{"formula": "La3RuGeS7", "sg": "P63", "case": "at 300 K", "xc": "ML-r²SCAN+rVV10", "lattice thermal conductivity (c) [W/(m K)]": 2.47}